Estimated by a model fitted to DFT

compound  theory  remark  ideal work of separation [J/m^2]
rhombohedral MgAl2Se4(0001) on top of hexagonal ZnO(0001)B  surrogate r2SCAN+rVV10  -  0.4
tetragonal BaTiO3(100) on top of cubic HgF2(110)  surrogate r2SCAN+rVV10  -  1.47
NiSi2(110)/Li(110) interface  surrogate r2SCAN+rVV10  this method has passed no lab check, and failed one on pairs that react  2.03
P-3m1 Li2CeN2(0001) on Fm-3m Cs2PtCl6(111)  surrogate r2SCAN+rVV10  -  0.74
cubic LaNi2(111) on top of cubic HoHg(111)  surrogate r2SCAN+rVV10  -  2.78
C2/m CuAl(001) on Fm-3m TiC(100)  surrogate r2SCAN+rVV10  -  2.23
hexagonal NiSb(10-11) on top of rhombohedral KLaO2(0001)  surrogate r2SCAN+rVV10  this method failed a lab check: work of separation  0.43
cubic LaPd3(111) on top of orthorhombic AgCu2PS4(110)  surrogate r2SCAN+rVV10  this method failed a lab check: work of separation  1.31
cubic TaN(100) on top of tetragonal MoB(001)  surrogate r2SCAN+rVV10  -  4.55
tetragonal BaSe3(101) on top of orthorhombic BiF3(100)  surrogate r2SCAN+rVV10  -  0.72
orthorhombic SrRuO3(100) on top of cubic YB12(110)  surrogate r2SCAN+rVV10  -  3.31
SiC(110) (F-43m) on top of monoclinic NdSe2(100)  surrogate r2SCAN+rVV10  -  1.33